Estimates, from a fitted model

ML-estimated melting point [K]
Ge₂Au | 756
Cs₂KSb | 843
CaWO3 | 2023
MgV₂Co | 1342
CsSeCP | 622
CaMg₂(LaO₃)₂ | 2123
Rb2HfCl6 | 1057
Dy26Mn8Ga9 | 1291
La₅₇Co₁₃ | 859
ScOs | 2375
Tl₂Si(AsSe₃)₂ | 673
CsYH4 | 938
InAgPbS₃ | 983
CsRb₂Cd₃Br₉ | 731
K₆Sr₂MnTe₄S₂ | 1166
BeP3Cl17 | 284